| compound | space group | method | double refraction |
|---|---|---|---|
| Pb6GeO8 | F-43m | ML-HSE06 | 0.003 |
| Zn2Ba2As2O | P63/mmc | ML-r²SCAN | 0.629 |
| Bi2ZnGeO6 | R3 | ML-r2SCANh, of the electrons alone, at long wavelengths | 0.087 |
| V2Mg2SrO8 | I41/acd | ML-r²SCAN | 0.009 |
| Cu2SrO3 | Cmmm | ML-HSE06, on the structure from r2SCAN+U+rVV10, of the electrons alone, at long wavelengths | 0.605 |
| Ga2SrAs2 | P21/c | ML-r2SCAN and r2SCAN+rVV10 | 0.241 |
| InAgBa2Te5 | Cmc21 | ML-HSEsol, of the electrons alone, at long wavelengths | 0.480 |
| Co16ZnMn7S32 | C2/c | ML-HSE06 | 0.026 |
| K3SbO4 | Pnma | ML-HSE06 | 0.013 |
| Ti4BaO8 | P-1 | ML-HSE06 | 0.547 |
| Mn8NaRb4TeBr19 | P1 | ML-HSEsol, of the electrons alone, at long wavelengths | 0.048 |
| CsLiHg4H10 | R-3 | ML-r2SCAN and r2SCAN+rVV10 | 0.121 |
| ordered GeSe0.5Te1.5 | Cc | ML-r2SCAN and r2SCAN+rVV10 | 0.382 |
| In3YO6 | P3221 | ML-r²SCAN | 0.021 |
| Sr4OF6 | P42/nmc | ML-r²SCAN | 0.006 |
| NiBi2Ba2Te2O12 | R-3 | ML-HSE06 | 0.095 |
| Nb2Cr2SiO10 | I41md | ML-HSE06, on the structure from r2SCAN+U, of the electrons alone, at long wavelengths | 0.079 |
| Sr8LiK4TeBr19 | P1 | ML-HSEsol, of the electrons alone, at long wavelengths | 0.009 |
| osmium trichloride | C2/m | ML-PBEsol+U | 0.823 |
| In7AsP6 | R3 | ML-r2SCAN and r2SCAN+rVV10 | 0.003 |
| CuSr5O6 | C2/m | ML-HSE06 | 0.049 |
| V2Ra2O7 | P-1 | ML-HSE06, of the electrons alone, at long wavelengths | 0.059 |
| CrYb3Zn2O8 | R-3m | ML-r2SCAN+U and HSE06 | 0.041 |
| Cr3BiMn2S8 | R-3m | ML-r2SCAN and HSE06 | 0.051 |